Machine-learning estimates, not calculations

Q: What does ML-predicted r2SCAN+rVV10 give for a ThNi2(0001) (P6/mmm)/Al(110) (Fm-3m) stack?
A: The work of separation is 4.12 J/m².

Task: estimate the ML-predicted r2SCAN+rVV10 result for a SrGa4(112) (I4/mmm)/RuO2(110) (P42/mnm) stack.
Answer: work of separation 2.46 J/m²

Q: What does ML-predicted r2SCAN+rVV10 give for I41/amd BaCu2O2(112) on Fm-3m CsF(100)?
A: The work of separation is 0.46 J/m².

Q: What does ML-predicted r2SCAN+rVV10 give for a B13C2(0001) (R-3m)/YPt2(111) (Fd-3m) stack?
A: The work of separation is 5.08 J/m².

Task: estimate the ML-predicted r2SCAN+rVV10 result for a Sc2S3(001) (Fddd)/YNiBi(110) (F-43m) stack.
Answer: work of separation 1.03 J/m²

Task: estimate the ML-predicted r2SCAN+rVV10 result for an Ir3Ge7(100) (Im-3m)/Mo2N(001) (I41/amd) stack.
Answer: work of separation 2.88 J/m²

Task: estimate the ML-predicted r2SCAN+rVV10 result for a Pd2Si(10-10) (P-62m)/NbSe2(0001) (P63/mmc) stack.
Answer: work of separation 1.19 J/m²

Task: estimate the ML-predicted r2SCAN+rVV10 result for a Ca3BiN(110) (Pm-3m)/Ca4Sb2O(001) (I4/mmm) stack.
Answer: work of separation 0.6 J/m²

Q: What does ML-predicted r2SCAN+rVV10 give for a PdHg(110) (P4/mmm)/AlSb(111)B (F-43m) stack (remark: this method failed a lab check: work of separation)?
A: The work of separation is 1.43 J/m².

Q: What does ML-predicted r2SCAN+rVV10 give for a W(110) (Im-3m)/CsHgF3(110) (Pm-3m) stack (remark: this method failed a lab check: work of separation)?
A: The work of separation is 2.64 J/m².

Q: What does ML-predicted r2SCAN+rVV10 give for a LuPO4(110) (I41/amd)/ZnSnF6(01-12) (R-3) stack?
A: The work of separation is 0.8 J/m².

Task: estimate the ML-predicted r2SCAN+rVV10 result for a Cu2SiSe3(010) (Cc)/SnO2(110) (P42/mnm) stack.
Answer: work of separation 1.03 J/m²

Task: estimate the ML-predicted r2SCAN+rVV10 result for a LaMg(100) (Pm-3m)/TaS2(0001) (P63/mmc) stack.
Answer: work of separation 2.62 J/m²

Task: estimate the ML-predicted r2SCAN+rVV10 result for a Hf2Ge(211) (I4/mcm)/TlBr(110) (Pm-3m) stack (remark: this method failed a lab check: work of separation).
Answer: work of separation 1.05 J/m²

Task: estimate the ML-predicted r2SCAN+rVV10 result for a LuMg(111) (Pm-3m)/Pa(101) (I4/mmm) stack.
Answer: work of separation 3.17 J/m²

Task: estimate the ML-predicted r2SCAN+rVV10 result for a V2GaC(0001) (P63/mmc)/DyNiSb(110) (F-43m) stack (remark: this method failed a lab check: work of separation).
Answer: work of separation 3.2 J/m²

Q: What does ML-predicted r2SCAN+rVV10 give for a Ge(111) (Fd-3m)/TiS3(001) (P21/m) stack?
A: The work of separation is 0.72 J/m².

Q: What does ML-predicted r2SCAN+rVV10 give for a BaZnOS(011) (Cmcm)/CdBr2(0001) (P63mc) [4H polytype] stack?
A: The work of separation is 0.33 J/m².

Task: estimate the ML-predicted r2SCAN+rVV10 result for a CsPbBr3(110) (Pm-3m)/Ba4Ta2O9(10-10) (P63/m) stack.
Answer: work of separation 0.45 J/m²

Q: What does ML-predicted r2SCAN+rVV10 give for a Li2Te(111) (Fm-3m)/AgCuS(001) (Cmcm) stack?
A: The work of separation is 0.61 J/m².

Q: What does ML-predicted r2SCAN+rVV10 give for a Ni2Si(101) (Pnma)/MgH2(101) (P42/mnm) stack (remark: this method failed a lab check: work of separation)?
A: The work of separation is 1.88 J/m².

Task: estimate the ML-predicted r2SCAN+rVV10 result for a MgAg(100) (Pm-3m)/MoO2(100) (P21/c) stack.
Answer: work of separation 2 J/m²

Q: What does ML-predicted r2SCAN+rVV10 give for C2/m Sr2Ru3O10(10-1) on Amm2 BaTiO3(010) (remark: this method failed a lab check: work of separation)?
A: The work of separation is 1.67 J/m².

Q: What does ML-predicted r2SCAN+rVV10 give for P6/mmm YGa2(0001) on Cmm2 V2MoO8(010) (remark: this method failed a lab check: work of separation)?
A: The work of separation is 5.28 J/m².